Machine-learning estimates, not calculations

* zinc-blende GaP [F-43m], nearest-neighbour pair of interstitial Be and Si at a site normally held by Ga: ML-predicted HSE06 binding energy (positive if they attract) (Si_Ga(+1) + Be_i(+2) → Si_Ga–Be_i(+3)) -0.87 eV
* β-Ga2O3, complex of interstitial Ga and the Ga interstitial at nearest-neighbour separation: surrogate HSE06 pair binding energy (Ga_i(+1) + Ga_i(+3) → Ga_i–Ga_i(+4)) -0.61 eV
* o-HfO2 [Pca21], Ca on the Hf site next to I in place of one O atom: ML-predicted HSE06 binding energy (positive if they attract) (Fermi level at the host's own trapped hole's level) 1.71 eV
* 2H-WS2 [P63/mmc], N in place of one S atom next to a Ti_W substitution: surrogate HSE06 association energy for N_S(-1) + Ti_W(-2) → N_S–Ti_W(-3) -1.1 eV